melt-quenched amorphous Ge0.15Sb0.34Se0.51
functional: ML-r2SCAN+D3
remark: a learned potential made the glass
per-atom formation energy: -0.1 eV atom⁻¹

amorphous As29Ge18Ga8Te36Se9
functional: ML-r2SCAN+D3
remark: a learned potential made the glass
per-atom formation energy: 0.0 eV atom⁻¹

melt-quenched amorphous SiSrYOxNy (Si:Sr:Y = 58:26:16, O:N = 95:5)
functional: ML-r²SCAN
remark: a learned potential made the glass
per-atom formation energy: -3.1 eV atom⁻¹

amorphous Ge21Si7Se53S19
functional: ML-r2SCAN+D3
remark: a learned potential made the glass
per-atom formation energy: -0.2 eV atom⁻¹

amorphous Y56As36Al4Ti4 oxide
functional: ML-r²SCAN
remark: a learned potential made the glass
per-atom formation energy: -3.1 eV atom⁻¹

melt-quenched amorphous Ge0.05Si0.26Se0.49S0.2
functional: ML-r2SCAN+D3
remark: a learned potential made the glass
per-atom formation energy: -0.4 eV atom⁻¹

melt-quenched amorphous SiMgOxNy (Si:Mg = 75:25, O:N = 92:8)
functional: ML-r²SCAN
remark: a learned potential made the glass
per-atom formation energy: -2.7 eV atom⁻¹

amorphous Y44Ti34Sb22 oxide
functional: ML-r²SCAN
remark: a learned potential made the glass
per-atom formation energy: -3.0 eV atom⁻¹

amorphous As27Ge15Se40Te18
functional: ML-r2SCAN+D3
remark: a learned potential made the glass
per-atom formation energy: 0.0 eV atom⁻¹

melt-quenched amorphous Ge0.17Sb0.25Te0.41Se0.08S0.09
functional: ML-r2SCAN+D3
remark: a learned potential made the glass
per-atom formation energy: 0.0 eV atom⁻¹

amorphous Si68Sr32 oxide
functional: ML-r²SCAN
remark: a learned potential made the glass
per-atom formation energy: -3.1 eV atom⁻¹

amorphous Ge18Te45Se37
functional: ML-r2SCAN+D3
remark: a learned potential made the glass
per-atom formation energy: 0.0 eV atom⁻¹

amorphous Si11As22Sb7S49Se11
functional: ML-r2SCAN+D3
remark: a learned potential made the glass
per-atom formation energy: -0.2 eV atom⁻¹

amorphous Sb15As4Se81
functional: ML-r2SCAN+D3
remark: a learned potential made the glass
per-atom formation energy: 0.0 eV atom⁻¹

melt-quenched amorphous Al0.77Sc0.23O1.5
functional: ML-r²SCAN
remark: a learned potential made the glass
per-atom formation energy: -3.2 eV atom⁻¹

melt-quenched amorphous Ge0.15Sb0.07S0.78
functional: ML-r2SCAN+D3
remark: a learned potential made the glass
per-atom formation energy: -0.1 eV atom⁻¹

melt-quenched amorphous Ga0.9Al0.1O1.5
functional: ML-r²SCAN
remark: a learned potential made the glass
per-atom formation energy: -2.3 eV atom⁻¹

melt-quenched amorphous SiTiOxNy (Si:Ti = 96:4, O:N = 94:6)
functional: ML-r²SCAN
remark: a learned potential made the glass
per-atom formation energy: -2.8 eV atom⁻¹

amorphous Si85Ti12Pt3 oxynitride with 8% N
functional: ML-r²SCAN
remark: a learned potential made the glass
per-atom formation energy: -2.7 eV atom⁻¹

melt-quenched amorphous Ga0.32Sb0.58Se0.1
functional: ML-r2SCAN+D3
remark: a learned potential made the glass
per-atom formation energy: -0.1 eV atom⁻¹

melt-quenched amorphous LaSiScOxNy (La:Si:Sc = 41:31:28, O:N = 69:31)
functional: ML-r²SCAN
remark: a learned potential made the glass
per-atom formation energy: -2.8 eV atom⁻¹

melt-quenched amorphous Zn0.25Ga0.06As0.13S0.56
functional: ML-r2SCAN+D3
remark: a learned potential made the glass
per-atom formation energy: -0.6 eV atom⁻¹

melt-quenched amorphous As0.28Sb0.24Se0.48
functional: ML-r2SCAN+D3
remark: a learned potential made the glass
per-atom formation energy: -0.1 eV atom⁻¹

melt-quenched amorphous As0.27Se0.1S0.63
functional: ML-r2SCAN+D3
remark: a learned potential made the glass
per-atom formation energy: 0.0 eV atom⁻¹